Machine-learning estimates, not calculations

According to ML-estimated HSE06, an yttrium dopant on a hafnium site complexed with a nickel interstitial in o-hafnium oxide (space group Pca21) (remark: shallow levels aren't counted) has a (2+/3+) CTL below the CBM of 5.03 eV.
According to estimated HSE06, a sodium interstitial complexed with a sodium interstitial in diamond cubic silicon (space group Fd-3m) (remark: shallow levels aren't counted) has a (0/2+) CTL below the CBM of 0.16 eV.